{"formula": "(100)-oriented TiRu7S16 surface", "sg": "Immm", "xc": "ML-RPBE", "DFT-RPBE adsorption energy E_ads of H [eV]": -0.3}
{"formula": "CaCeSrMoO6", "sg": "Pc", "xc": "ML-r2SCAN+U", "modulus of rigidity [GPa]": 64}
{"formula": "GaVO4", "sg": "C2221", "xc": "ML-r2SCAN meta-GGA", "static k value": 5.2}
{"formula": "YbSbSe3", "sg": "P21/c", "xc": "ML-r2SCAN meta-GGA", "modulus of rigidity [GPa]": 14}